Estimates, from a fitted model

Columns: ML-estimated formation enthalpy [eV per atom]; ML-estimated Debye θ [K]; ML-estimated melting point [K]; ML-estimated total thermal conductivity [W/(m K)]
C3CrN7Sr3: -0.80, 370, 1500, 2.2
Cu3Mg: -0.09, 320, 1200, 200
NaPH2O3: -1.78, 390, 650, 2.2
Li2PH11O8: -1.43, 410, 520, 1.3
CePt3: -0.94, 230, 1900, 5.1
Rb2TeBr2.33Cl3.67: -1.33, 140, 890, 0.49
SrPd2.95Pt0.05Se4: -0.80, 220, 1300, 1.5
Nb4CeO12: -3.02, 460, 1600, 2.2
BiMg: -0.27, 160, 750, 16
P2Te3 (P21/c): 0.05, 160, 610, 1.9
Ce0.8Ho0.2B6.2: -0.52, 660, 2800, 38
Sm2Ge4Te7: -0.69, 200, 1100, 0.78
PbCu4 (P6_3/mmc): 0.06, 240, 980, 47
Tl3NaTe2 (P21/c): -0.45, 110, 780, 0.43
Mn13Ba7 (P-3m1): 0.09, 180, 1100, 2.3
MnZr: -0.22, 330, 1600, 15
PbNiRb4O4: -1.34, 170, 1000, 0.8
La2Ge: -0.72, 210, 1700, 3.5
NiCr4Ce (Cmcm): -0.03, 330, 1400, 5.0
AsCl5: -0.59, 150, 250, 1.3
Ir3Cu2Zn2Y2O13: -1.74, 370, 1500, 3.6
AgAl2ErO5: -3.01, 470, 1800, 3.6
BiAg3Cl6: -0.77, 130, 620, 0.23
PtW2 (P-3m1): -0.13, 340, 2600, 24